Properties predicted by machine learning for known or invented materials.

Task: estimate the ML-r2SCAN+rVV10 with HSE06 band edges result for a face-centered cubic Al(111) contact on orthorhombic La2TiO5(100) (remark: this method failed a lab check).
Answer: φBn 0.9 eV

Task: estimate the ML-r2SCAN+rVV10 with HSE06 band edges result for a cubic YMg(110) contact on zinc-blende AgI(110) (remark: this method failed a lab check).
Answer: φBn 0.4 eV

Q: What does ML-r2SCAN+rVV10 with HSE06 band edges give for a cubic ZrIr3(110) contact on orthorhombic Si2N2O(110) (remark: this method failed a lab check)?
A: The φBn is 4.0 eV.

Q: What does ML-r2SCAN+rVV10 with HSE06 band edges give for a B1 TbTe(100) contact on anti-K2NiF4-type Ca4Bi2O(001) (remark: this method failed a lab check; 4f levels left out)?
A: The φBn is 0.4 eV.